Formula, Space group, System, Method, Remark, Result
monolayer ZrS3 on Rh(111), -, -, ML-r2SCAN+rVV10 with HSE06 band edges, this method failed a lab check, electron Schottky barrier 0.34 eV
Ti2CN4, Pnma, -, ML-r2SCAN+rVV10, -, formation energy per atom -1.12 eV/atom
orthorhombic Y5Fe2IO10, No. 62, -, ML-hybrid DFT (HSE06), -, estimated energy gap 2.93 eV
SrAg2Ge2, I4/mmm, "Ag and Ge on each other's sites, charge: 0", ML-DFT (r2SCAN), -, swap energy ΔE_swap for two nearby atoms 0.73 eV
interface between iridium (111) and beryllium oxide (11−20), -, -, ML-r2SCAN+rVV10 with HSE06 band edges, -, electron Schottky barrier 5.76 eV
orthorhombic Er2Rh12P7 (erbium rhodium phosphide), No. 71, -, ML-DFT (r2SCAN), -, formation energy per atom -1.00 eV/atom
Cu2ZnSnS4, I-4, "Zn on Sn's site, in the growth that favours it most", ML-r2SCAN with HSE06 band edges, further charges may be stable, defect formation energy with EF halfway between the VBM and CBM 1.27 eV
"melt-quenched amorphous Si-Al-Ta-O-N (cation ratio Si:Al:Ta = 58:38:4, N/(N+O) = 0.25)", -, -, ML-DFT (r2SCAN), a learned potential made the glass, formation energy -2.44 eV/atom